ML estimates for known or invented materials (not simulated directly).

When Na7BiMg2HgTeO12 (P2, monoclinic) is calculated with ML-r²SCAN, the shear modulus is 49 GPa. We ran ML-r²SCAN on Al5Sn4 (Im-3m, cubic) and found that its shear modulus is 11 GPa.